# Values estimated by a neural network for materials that may not exist (not simulated directly)

Within ML-HSE06, on the structure from r2SCAN+rVV10, HgGeSSe (space group R3m) is found to have a high-frequency dielectric constant (HSE06) of 9.

Sr2CaZr4Zn2Ir (space group I-42d) was studied in ML-DFT-r2SCAN, where its predicted Eg equals 0.0 eV.

SnSi64 (space group No. 215) was studied in ML-DFT-r2SCAN, where its bulk modulus B0 equals 94 GPa.

an a-Si0.7Nb0.3O2.15/4H-SiC gate stack was studied in ML-r2SCAN with hybrid band edges (remark: a learned potential made the glass; this method failed a lab check), where its barrier height for electrons going from 4H-SiC to Si0.7Nb0.3O2.15 equals 1.0 eV.

MnMg4S5 (space group No. 82) was studied in ML-r2SCAN+rVV10, where its electron band mass equals 1.2 m_0.

Within ML-DFT-r2SCAN, PdAg2F6 (space group No. 162) (remark: without LO-TO splitting) is found to have a highest Γ-point phonon frequency of 514 1/cm.

Nb(110) on TaN-ended TaN(0001) (ε-TaN structure) was studied in ML-r2SCAN+rVV10 (remark: this method failed a lab check), where its interface separation energy equals 4.5 J/m².

Within ML-r2SCAN+rVV10, cubic ZnS(110) grown on Si(111) (remark: this method failed a lab check) is found to have a work of separation per unit area of 1.5 J/m².

Within ML-r2SCAN+rVV10 with HSE06 band edges, Fm-3m KF(100) on F-43m AlAs(110) is found to have a barrier height for holes going from KF to AlAs of -4.0 eV.

A (1 0 0) slab of Sn8Pd3Rh (space group No. 10) was studied in ML-r2SCAN+rVV10, where its surface energy σ equals 1.0 J/m².

W(110) deposited on C(001) (diamond structure) was studied in ML-r2SCAN+rVV10 (remark: this method failed a lab check), where its interface separation energy equals 4.6 J/m².

Within ML-r2SCAN+rVV10, Ga-Ge-As glass (28 at.% Ge and 24 at.% As, balance Ga) (remark: a learned potential made the glass) is found to have an elastic modulus (E) of 71 GPa.

Tl(0001) on LiAlO2(100) (γ-LiAlO2 structure) was studied in ML-r2SCAN+rVV10 (remark: this method failed a lab check), where its interface separation energy equals 0.4 J/m².

Within ML-DFT-r2SCAN, CaScF5 (space group P21) is found to have a predicted Eg of 7.3 eV.

lead tantalum hafnium oxide glass (Pb0.49Ta0.45Hf0.06O1.735) was studied in ML-r2SCAN with HSE06's shift (remark: a learned potential made the glass; this method failed a lab check), where its predicted Eg (Tauc) equals 3.9 eV.

a Cu2SiSe3(010)/CoF2(100) heterostructure was studied in ML-r2SCAN+rVV10 with HSE06 band edges, where its barrier height for holes going from Cu2SiSe3 to CoF2 equals 2.5 eV.